Estimated by a model fitted to DFT

We ran ML-r²SCAN+rVV10 on Ti₃InN(111) grown on hexagonal MoTe₂(0001) (remark: this method failed a lab check: work of separation) and found that its W_sep is 1.2 J/m^2.

When Ac(111) grown on Sc₅Si₃(0001) is calculated with ML-r²SCAN+rVV10, the W_sep is 2 J/m^2.

We ran ML-r²SCAN+rVV10 on ferroelectric orthorhombic HfO₂(210) grown on B₆O(01-12) and found that its W_sep is 2.9 J/m^2.

We ran ML-r²SCAN+rVV10 on HoTl(110) grown on AlInN₂(100) [wurtzite (11-20)] (remark: this method failed a lab check: work of separation) and found that its W_sep is 2.2 J/m^2.

We ran ML-r²SCAN+rVV10 on LuS(100) grown on MoSi₂(001) and found that its W_sep is 2 J/m^2.

When Al(100) grown on NaBiO₃(0001) is calculated with ML-r²SCAN+rVV10 (remark: this method failed a lab check: work of separation), the W_sep is 6 J/m^2.

We ran ML-r²SCAN+rVV10 on YbHg(110) grown on YPt₂(111) and found that its W_sep is 2.8 J/m^2.

When PrAlO₃(11-20) grown on K₃OI(110) is calculated with ML-r²SCAN+rVV10, the W_sep is 0.4 J/m^2.